Values estimated by a neural network (not simulated directly).

crystal & symmetry & method & static permittivity \\
\hline
BaHfN2 & P4/nmm & ML-HSEsol & 25.9 \\
SrHf$_{2}$O$_{5}$ & Fddd, orthorhombic & ML-r2SCAN & 17.5 \\